Rough figures, taken from calculations and perturbed at random

Formula & Symmetry & System & Functional & Remark & Result \\
\hline
m-ZrO2 & - & Ga in place of one Zr atom next to Ti on the Zr site & approximate HSE06 & - & binding energy (attraction positive) for Ga_Zr(-1) + Ti_Zr(-2) → Ga_Zr–Ti_Zr(-3) -0.02 eV \\
β-Ga2O3 & C2/m & Ca in place of one Ga atom paired with a Ga vacancy & approximate HSE06 & Ca_Ga–v_Ga(-3) may not be converged; Ca_Ga–v_Ga can rearrange into a lower defect; the host may rearrange around v_Ga(-2); v_Ga can rearrange into a lower defect & pair binding energy (Ca_Ga(-1) + v_Ga(-2) → Ca_Ga–v_Ga(-3)) 0.33 eV \\
Ge-I & - & Ga atom occupying a Ge site next to an In atom occupying a Ge site & approximate HSE06 & - & binding energy (positive if they attract) (Ga_Ge(-1) + In_Ge(-1) + 2 h⁺ → Ga_Ge–In_Ge(0)) -0.02 eV \\
crystalline InGaZnO4, with Ga and Zn ordered in rows & - & complex of Si replacing a Ga atom and the O vacancy & approximate HSE06 & - & binding energy for E_F pinned at mid-gap -0.6 eV \\
C & Fd-3m & magnesium at a carbon site paired with tin on the carbon site & approximate HSE06 & - & binding energy of the complex formed via Mg_C(0) + Sn_C(0) → Mg_C–Sn_C(0) 5.13 eV \\
baddeleyite-type HfO2 & - & F atom occupying an O site next to a H atom at an interstitial site & approximate HSE06 & - & equilibrium binding energy at the conduction band's bottom 0.74 eV \\
wurtzite AlN & - & nearest-neighbor pair of a N_i interstitial and a Sc atom occupying an Al site & approximate HSE06 & - & charge-conserving binding energy for Sc_Al(0) + N_i(+1) → Sc_Al–N_i(+1) -0.16 eV \\
hexagonal La2O3 & P-3m1 & Sr on La's site next to interstitial H & approximate HSE06 & the host may rearrange around Sr_La–H_i(+1) & binding energy (positive if they attract) (Sr_La(0) + H_i(+1) → Sr_La–H_i(+1)) 0.25 eV \\
bulk 2H-MoS2 & - & one Nb atom in place of a host Mo atom and a single Mo vacancy on neighbouring sites & approximate HSE06 & - & binding energy (positive if they attract) (Nb_Mo(-1) + v_Mo(0) → Nb_Mo–v_Mo(-1)) 0.72 eV \\
hexagonal BN & - & nearest-neighbour configuration of C on the N sublattice and one Si atom in place of a host B atom & approximate HSE06 & C_N–Si_B(-2) may not be converged & binding energy (positive if they attract) (C_N(-1) + Si_B(-1) → C_N–Si_B(-2)) 0.22 eV \\
α-quartz SiO2 & - & interstitial Na atom and substitutional Al on the Si site side by side & approximate HSE06 & - & reaction energy gain for Al_Si(0) + Na_i(+1) → Al_Si–Na_i(+1) 0.34 eV \\
wurtzite GaN & - & substitutional B on the Ga site paired with the Ca-on-Ga substitution at nearest-neighbour distance & approximate HSE06 & - & binding energy associated with B_Ga(0) + Ca_Ga(-1) → B_Ga–Ca_Ga(-1) 0.41 eV \\
zinc-blende InP & F-43m & phosphorus in place of one indium atom next to sulfur substituting for phosphorus & approximate HSE06 & - & pair binding energy for a Fermi level at mid-gap 0.28 eV \\
zinc-blende GaAs & F-43m & 1NN complex of the S_As substitutional defect with Ga on the As sublattice & approximate HSE06 & - & pair binding energy (Ga_As(-1) + S_As(+1) → Ga_As–S_As(0)) 0.48 eV \\